Properties predicted by machine learning for known or invented materials:

rhombohedral TiLiS$_{3}$ [R$\bar{3}$m, no. 166] by ML-r2SCAN+rVV10 => cohesive energy of the solid 4.4 eV/atom
In4SnTe7 [Pmn21] by ML-r2SCAN+rVV10 => cohesive energy of the solid 3.0 eV/atom
rhombohedral Nb$_{4}$Rb$_{8}$TeSe$_{3}$Br$_{20}$ [R3m, no. 160] by ML-r2SCAN+rVV10 => cohesive energy of the solid 3.5 eV/atom
orthorhombic SnNiMg$_{4}$N$_{2}$ [Amm2, no. 38] by ML-DFT (r2SCAN) => cohesive energy of the solid 3.6 eV/atom
orthorhombic BiNiSc [Pnma, no. 62] by ML-DFT (r2SCAN) => cohesive energy of the solid 4.1 eV/atom
hexagonal Ga$_{3}$RuY$_{3}$Si$_{2}$ [P$\bar{6}$2m, no. 189] by ML-DFT (r2SCAN) => cohesive energy of the solid 4.8 eV/atom
orthorhombic Pt$_{4}$NiCo$_{5}$ [Pmmm, no. 47] by ML-DFT (r2SCAN) => cohesive energy of the solid 5.2 eV/atom
Ti2Ga5Mn [P42/nnm] by ML-DFT (r2SCAN) => cohesive energy of the solid 3.7 eV/atom
tetragonal Ga$_{7}$Cu$_{3}$ [I4/m, no. 87] by ML-DFT (r2SCAN) => cohesive energy of the solid 3.1 eV/atom
monoclinic Cd$_{5}$Si$_{3}$Ag$_{10}$Ge$_{2}$S$_{20}$ [Pc, no. 7] by ML-DFT (r2SCAN) => cohesive energy of the solid 3.4 eV/atom
cubic PdCa$_{8}$O$_{4}$ [F$\bar{4}$3m, no. 216] by ML-DFT (r2SCAN) => cohesive energy of the solid 4.5 eV/atom
monoclinic ZnFeNb$_{3}$ [C2/m, no. 12] by ML-DFT (r2SCAN) => cohesive energy of the solid 5.1 eV/atom